Machine-learning estimates, not calculations

ML-predicted r2SCAN+rVV10 gives the cubic La (100)/monoclinic MoO2 (100) interface a W_sep of 3.01 J m-2. ML-predicted r2SCAN+rVV10 predicts that Cmce Bi2TeO6(010) on Pm-3m KMgF3(100) has a W_sep of 1.07 J m-2. ML-predicted r2SCAN+rVV10 gives the LaMg3 (100)/PdCoO2 (0001) interface a W_sep of 4.78 J m-2. ML-predicted r2SCAN+rVV10 gives P63/mmc Hf(10-11) on Ama2 Sr2SnS4(010) (remark: this method failed a lab check: work of separation) a W_sep of 2.45 J m-2. ML-predicted r2SCAN+rVV10 predicts that Pnma YFeO3(001) on P31c Si3N4(10-10) has a W_sep of 4.63 J m-2. ML-predicted r2SCAN+rVV10 predicts that the Nb3B4 (001)/Ti5Se4 (100) interface has a W_sep of 1.87 J m-2. ML-predicted r2SCAN+rVV10 gives the Ir (100)/Pd2B (101) interface a W_sep of 4.59 J m-2. ML-predicted r2SCAN+rVV10 gives the NbAs (001)/Pd4Se (100) interface a W_sep of 4.37 J m-2.